Estimates for ideal, clean interfaces

ML-r2SCAN+rVV10 predicts that tetragonal TiAl(101) with a tetragonal TiAl₃(112) overlayer has a W_sep of 3.9 J m⁻².
ML-r2SCAN+rVV10 gives Pbca PdS2(001) on P21/c ZrO2(111) a W_sep of 0.4 J m⁻².
ML-r2SCAN+rVV10 predicts that P6322 BaAl2O4(0001) on F-43m BN(111)B has a W_sep of 3.59 J m⁻².
ML-r2SCAN+rVV10 gives cubic CdSe(110) with a monoclinic BaBiO₃(10-1) overlayer a W_sep of 0.88 J m⁻².
ML-r2SCAN+rVV10 predicts that tetragonal CoGa₃(111) with a cubic AuZn(111) overlayer has a W_sep of 2.2 J m⁻².
ML-r2SCAN+rVV10 predicts that Rh(111)/LiYF₄(101) (remark: this method failed a lab check: a work of adhesion's change between two substrates) has a W_sep of 0.61 J m⁻².
ML-r2SCAN+rVV10 gives hexagonal LaSeF(10-10) with a hexagonal NbB₂(0001) overlayer (remark: this method failed a lab check: work of separation) a W_sep of 0.83 J m⁻².
ML-r2SCAN+rVV10 gives P6/mmm LaZn5(0001) on Pm-3n V3Si(110) a W_sep of 3.65 J m⁻².